Estimates for ideal, clean interfaces

Co(0001) on a PdSi(111) substrate by surrogate r²SCAN+rVV10 (remark: this method has passed no lab check, and failed one on pairs that react) → work of separation 3.4 J/m²
cubic Fe(110)/β-ZrMo2O8(20-1) interface by surrogate r²SCAN+rVV10 (remark: this method failed a lab check: work of separation) → work of separation 2 J/m²